Rough figures, taken from calculations and perturbed at random.

Next is Pt hopping between interstitial positions in θ-Al₂O₃ (net charge 0), where approximate DFT (r2SCAN) puts the upper-bound estimate of the (2 0 1̄) in-plane migration energy barrier at 3.31 eV.
Property: upper-bound estimate of the three-dimensional migration energy barrier; system: N hopping between interstitial positions in monoclinic ZrO₂ (triply positive); approximate DFT (r2SCAN) value: 1.9 eV.
For Cr hopping between interstitial positions in wurtzite AlN (triply positive, unpaired electrons: 3), the upper-bound estimate of the three-dimensional migration energy barrier at the approximate DFT (r2SCAN) level of theory is 2.22 eV.
The approximate DFT (r2SCAN) result for the upper-bound estimate of the three-dimensional migration energy barrier of Au migration by the interstitial mechanism in TiO2 (P42/mnm, rutile, charge +3) (remark: The test that the top is a first-order saddle didn't settle) is 1.31 eV.
At the approximate DFT (r2SCAN) level, the upper-bound estimate of the three-dimensional migration energy barrier for H hopping between interstitial positions in WC-type TaN is about 2.63 eV.
The predicted upper-bound estimate of the three-dimensional migration energy barrier for Cl migration by the vacancy mechanism in BeO (P63mc, wurtzite, on O's site, paired with a vacancy of O, charge +1) (remark: At the highest saddle the closed shell isn't the lowest electronic state), using approximate DFT (r2SCAN), is 5.27 eV.
When Be migration by the interstitial mechanism in Si2N2O (Cmc21, orthorhombic, charge +2) is treated with approximate DFT (r2SCAN), the upper-bound estimate of the three-dimensional migration energy barrier is about 4.1 eV.
Within approximate DFT (r2SCAN), the upper-bound estimate of the three-dimensional migration energy barrier for V(Ta)-mediated Al(Ta) diffusion in WC-type TaN (remark: 2 of the search's elastic bands or relaxations gave no result, which could hide a lower path) comes to 4.32 eV.
The approximate DFT (r2SCAN) upper-bound estimate of the three-dimensional migration energy barrier for H hopping between interstitial positions in θ-Al₂O₃ (singly positive) is about 1.2 eV.
Question: For Ru hopping between interstitial positions in rhombohedral YOF (singly positive, unpaired electrons: 1) (remark: The lowest form's or the saddle's largest moves, in the smaller cell and then in HSE06, add up to over 0.8 Å, so HSE06's value is less sure), what is the upper-bound estimate of the three-dimensional migration energy barrier in approximate DFT (r2SCAN)? Answer: 4.06 eV.
This section concerns vanadium hopping between interstitial positions in α-quartz GeO₂ (doubly positive, unpaired electrons: 3), whose upper-bound estimate of the three-dimensional migration energy barrier in approximate DFT (r2SCAN) is about 1.75 eV.
Evaluating the upper-bound estimate of the three-dimensional migration energy barrier for Cl migration by the interstitial mechanism in SnO (P4/nmm, tetragonal, charge +1) with approximate DFT (r2SCAN) gives 2.7 eV.
The approximate DFT (r2SCAN) data give the upper-bound estimate of the three-dimensional migration energy barrier for Ge hopping between interstitial positions in ordered ferroelectric Hf₀.₅Zr₀.₅O₂ (net charge +4) as 3.83 eV.
This section concerns Ga migration by the interstitial mechanism in Al2O3 (C2/m, θ-phase, charge +3), whose upper-bound estimate of the three-dimensional migration energy barrier in approximate DFT (r2SCAN) is 1.29 eV.
For In hopping between interstitial positions in θ-Al₂O₃ (triply positive) (remark: The r2SCAN search in the smaller supercell gave a path whose top lies 0.5 eV above this path's highest saddle in that same cell; In r2SCAN a form with the displaced host atom further from the guest, or the host further rearranged, lies up to 0.5 eV below the lowest compact form; The r2SCAN search in 100 sites also met a path whose top is at only about 0.8 eV), the upper-bound estimate of the three-dimensional migration energy barrier at the approximate DFT (r2SCAN) level of theory is 1.60 eV.
Approximate DFT (r2SCAN) puts the upper-bound estimate of the three-dimensional migration energy barrier for Pt hopping between interstitial positions in α-quartz SiO₂ (doubly positive) at 1.90 eV.
The approximate DFT (r2SCAN) upper-bound estimate of the three-dimensional migration energy barrier for Fe migration by the interstitial mechanism in AlN (P63mc, wurtzite, charge 0, unpaired electrons: 2) (remark: 2 of the search's elastic bands or relaxations gave no result, which could hide a lower path) is about 1.91 eV.
According to approximate DFT (r2SCAN), the upper-bound estimate of the three-dimensional migration energy barrier for Ta migration by the interstitial mechanism in HfO2 (P21/c, monoclinic, charge +5) equals 2.2 eV.
